Rough figures, taken from calculations and perturbed at random

HfSiO4 (I41/amd), N on O's site next to Si on Hf's site | approximate HSE06 | association energy for (N_O–Si_Hf)⁻³ formed from N_O⁻¹ + Si_Hf⁻² (positive = bound) -0.74 eV
h-BN, Mg–B defect pair (MgB–BN) | approximate HSE06 (remark: B_N–Mg_B(+3) may not be converged; B_N(+1) may not be converged) | association energy for Fermi level at the valence band maximum (positive = bound) 7.7 eV
ordered Hf₀.₅Zr₀.₅O₂ (Pc, #7), Si–F defect pair (SiHf–FO), chemically ordered alloy | approximate HSE06 (remark: some electrons of F_O–Si_Hf(-2) may be the host's own; some electrons of Si_Hf(-2) may be the host's own) | association energy for (F_O–Si_Hf)⁻² formed from F_O⁰ + Si_Hf⁻² (positive = bound) 0.92 eV
monoclinic HfO₂, Li–Sc defect pair (Liᵢ–Sc_Hf) | approximate HSE06 | association energy for (Sc_Hf–Liᵢ)⁺¹ formed from Sc_Hf⁰ + Liᵢ⁺¹ (positive = bound) 0.44 eV
4H-SiC (P63mc), Si on C's site next to a vacancy of C | approximate HSE06 (remark: Si_C–v_C can rearrange into a lower defect) | association energy for neutral pair from neutral constituents (positive = bound) 1.41 eV
zinc-blende Si₀.₅Ge₀.₅, As–As defect pair (AsSi–AsSi), chemically ordered alloy | approximate HSE06 (remark: As_Si–As_Si(+2) can rearrange into a lower defect; As_Si–As_Si can rearrange into a lower defect) | association energy for Fermi level at the valence band maximum (positive = bound) -0.21 eV
corundum (Al₂O₃), Si–Si defect pair (SiAl–SiAl) | approximate HSE06 | association energy for neutral pair from neutral constituents (positive = bound) 2.12 eV
anatase TiO₂ (I4₁/amd, #141), Mg–F defect pair (MgTi–FO) | approximate HSE06 (remark: the host may rearrange around F_O–Mg_Ti(+1); the host may rearrange around Mg_Ti(+2)) | association energy for Fermi level at the host's own trapped hole's level (positive = bound) 0.19 eV